Surrogate-model predictions

Compound; Theory; Remark; Work of separation [J/m²]
β′-TaRu(101) on a cubic YZn(110) substrate; surrogate r2SCAN+rVV10; -; 3.3
monoclinic Cu₂SiSe₃(010) on a pyrochlore La₂Zr₂O₇(110) substrate; surrogate r2SCAN+rVV10; -; 0.9
η′-Cu₆Sn₅(100) on a L12 HfIr₃(100) substrate; surrogate r2SCAN+rVV10; -; 3.8
Pb(111)–C49-type ZrSi₂(001) interface; surrogate r2SCAN+rVV10; this method has passed no lab check, and failed one on pairs that react; 1.2
Fm-3m PaAs(100) on F-43m TiPtGe(100); surrogate r2SCAN+rVV10; this method failed a lab check: work of separation; 3
bcc K(100) on a tetragonal Cr₅B₃(001) substrate; surrogate r2SCAN+rVV10; -; 1.2
cubic Rb₂Te(111) on a hexagonal AlN(0001)A substrate; surrogate r2SCAN+rVV10; -; 0.8
cubic TiC(100) on a chalcopyrite CuInTe₂(001) substrate; surrogate r2SCAN+rVV10; this method failed a lab check: work of separation; 1
P63/mmc NiAs(10-10) on Fm-3m YH2(110); surrogate r2SCAN+rVV10; -; 2.6